Estimated by a model fitted to DFT

| compound | method | remark | work of separation [J/m²] |
|---|---|---|---|
| P6/mmm NbAu2(11-20)/F-43m GaAs(111)B | ML-predicted r2SCAN+rVV10 | this method failed a lab check: work of separation | 2.11 |
| I-42d ZnSnP2(110) on P-4m2 HgCdTe2(100) [zincblende (110)] | ML-predicted r2SCAN+rVV10 | - | 0.58 |
| Fm-3m Yb(111)/C2/m ZnV2O6(201) | ML-predicted r2SCAN+rVV10 | this method failed a lab check: work of separation | 3.42 |
| Fm-3m Cu(111)/Pnma IrSi(011) | ML-predicted r2SCAN+rVV10 | - | 3.17 |
| Fm-3m VN(100) on P63/mmc Na3P(0001) | ML-predicted r2SCAN+rVV10 | this method failed a lab check: work of separation | 0.58 |
| I41/amd Sn(101) on Ccce AuSn4(001) | ML-predicted r2SCAN+rVV10 | - | 0.97 |
| Pbcn V2C(010) on F-43m AlAs(110) | ML-predicted r2SCAN+rVV10 | this method failed a lab check: work of separation | 2.53 |
| P212121 BaGeO3(001)/F-43m BAs(110) | ML-predicted r2SCAN+rVV10 | - | 0.73 |